Surrogate-model predictions

Calculations on LiCoO2(10-14) (R-3m) with a ThOTe(001) (P4/nmm) overlayer with ML-predicted r2SCAN+rVV10 yield a work of separation of 0.5 J/m².